Surrogate-model predictions

formula	space group	case	theory	result
cubic diamond (C)	-	Be in an interstitial position next to a S substitutional	ML-estimated HSE06	E_bind ((S(C)–Be(i))^{-} formed from S(C)^{-} + Be(i)^{0}, positive if bound) 2.08 eV
β-Si3N4	-	H in an interstitial position next to As on the Si site	ML-HSE06	E_bind ((As(Si)–H(i))^{4-} formed from As(Si)^{3-} + H(i)^{-}, positive if bound) -0.36 eV
CuAu-I ordered In0.5Ga0.5As	No. 115	Hf on the Ga site next to Ge on the Ga site, an ordered alloy	ML-predicted HSE06	E_bind ((Ge(Ga)–Hf(Ga))^{2+} formed from Ge(Ga)^{+} + Hf(Ga)^{+}, positive if bound) -0.26 eV
wurtzite GaN	P63mc	O on N's site next to P on Ga's site	ML-estimated HSE06	E_bind ((O(N)–P(Ga))^{+} formed from O(N)^{+} + P(Ga)^{0}, positive if bound) 0.97 eV
m-ZrO2	-	Cr in an interstitial position next to Sr on the Zr site	estimated HSE06	E_bind ((Sr(Zr)–Cr(i))^{-} formed from Sr(Zr)^{2-} + Cr(i)^{+}, positive if bound) 0.77 eV
2H-MoS2	P63/mmc	W on Mo's site next to interstitial Na	ML-HSE06	E_bind ((W(Mo)–Na(i))^{+} formed from W(Mo)^{0} + Na(i)^{+}, positive if bound) -0.1 eV
o-HfO2	No. 29	Sc on the Hf site next to Mo on the Hf site	surrogate HSE06	E_bind ((Mo(Hf)–Sc(Hf))^{+} formed from Mo(Hf)^{2+} + Sc(Hf)^{-}, positive if bound) 0.45 eV
beta-Ga2O3	No. 12	La on the Ga site next to B on the Ga site	ML-estimated HSE06	E_bind ((B(Ga)–La(Ga))^{0} formed from B(Ga)^{0} + La(Ga)^{0}, positive if bound) 0.55 eV